Rough figures, taken from calculations and perturbed at random

| Crystal | Space group | System | Method | Remark | Result |
|---|---|---|---|---|---|
| SiO2 | P3221 | Hf migration by the interstitial mechanism, α-quartz, charge +2 | approximate r2SCAN | The lowest form's or the saddle's largest moves, in the smaller cell and then in HSE06, add up to over 0.8 Å, so HSE06's value is less sure; At the highest saddle the closed shell isn't the lowest electronic state | ΔE$_{m}$ ([0 0 1] direction) 1.7 eV |
| monoclinic hafnium oxide | P2$_{1}$/c | C-for-O substitution next to a Ca-for-Hf substitution | approximate HSE06 | - | ε(-/3-) − E$_{v}$ 3.89 eV |
| m-zirconia | - | Sc-for-Zr substitution next to a Ta-for-Zr substitution | approximate HSE06 | - | association energy (positive means attraction) for (Sc$_{\mathrm{Zr}}$-Ta$_{\mathrm{Zr}}$)$^{-}$ from Sc$_{\mathrm{Zr}}^{-}$ + Ta$_{\mathrm{Zr}}^{0}$ -0.07 eV |
| cubic scandium oxide | - | Al-for-Sc substitution next to a missing Sc atom | approximate HSE06 | the host may rearrange around Al_Sc–v_Sc(+2); the host may rearrange around Al_Sc–v_Sc(+1) | ε(2+/+) − E$_{v}$ 1.15 eV |
| α-alumina | - | Mg-for-Al substitution next to a Zr-for-Al substitution | approximate HSE06 | - | ε(+/0) − E$_{v}$ 0.24 eV |
| zircon-type hafnium silicate | - | P-for-Si substitution next to a Ti-for-Hf substitution | approximate HSE06 | - | association energy (positive means attraction) for (P$_{\mathrm{Si}}$-Ti$_{\mathrm{Hf}}$)$^{-}$ from P$_{\mathrm{Si}}^{+}$ + Ti$_{\mathrm{Hf}}^{2-}$ 1.17 eV |
| MgO (magnesium oxide) | - | migration of the As interstitial, singly negative | approximate r2SCAN | - | E$_{mig}$ for 3D diffusion 0.66 eV |
| bixbyite yttrium oxide | Ia$\bar{3}$ | migration of the Ge interstitial, net charge 0 | approximate r2SCAN | - | E$_{mig}$ for 3D diffusion 1.85 eV |